Crystal	Symmetry	Case	Method	Remark	Ionization energy [eV]
NdFe2O4Br	P4/mmm	(001) surface, from the bulk band edges	ML-HSE	4f levels left out	7.72
tetragonal KNaWO2F4(111)	P4/nmm	from the bulk band edges	ML-HSE	-	8.15
monoclinic Ge15Te14At2Os7(120)	Pm	from the bulk band edges	ML-r²SCAN	-	4.78
triclinic Na6MgTe2H8(11-1)	P1	from the bulk band edges	ML-HSE	-	4.73
Cs2MnP2O7	P-421m	(001) surface, from the bulk band edges	ML-r²SCAN+U	-	3.15
BiSBr	Pnma	(101) surface, from the bulk band edges	ML-HSE	-	7.04
rhombohedral AgBi2RhO6(01-15)	R3	from the bulk band edges	ML-HSE	-	5.74
orthorhombic Sm(SeO3)Cl(101)	Pnma	from the bulk band edges	ML-HSE	4f levels left out	8.56
orthorhombic HgZn3Te4(001)	Pmn2_1	from the bulk band edges	ML-r²SCAN+rVV10	-	5.15
orthorhombic BaCo2O3(011)	Immm	from the bulk band edges	ML-HSE	-	2.96
orthorhombic Cu3P8S6Cl3(210)	Pnma	from the bulk band edges	ML-HSE	-	6.39
orthorhombic YInS3(010)	P2_12_12_1	from the bulk band edges	ML-r²SCAN+rVV10	-	6.84
trigonal WMoSe4(10-12)	P-3m1	from the bulk band edges	ML-r²SCAN+rVV10	-	5.15
trigonal Ga2ScF9(01-11)	P-3m1	from the bulk band edges	ML-HSE	-	12.06
monoclinic LiH3C3NO2(011)	P2_1/c	from the bulk band edges	ML-HSE	-	6.89
triclinic Zn2Ge2SbAs3(100)	P-1	from the bulk band edges	ML-HSE	-	4.89